Neural-network predictions for possibly hypothetical materials (not first-principles results):

| Formula | Space group | Theory | Resistivity times mean free path [×10⁻¹⁶ Ω m²] |
|---|---|---|---|
| Sr6P3S | P21/c | ML-r2SCAN+rVV10 | 170 |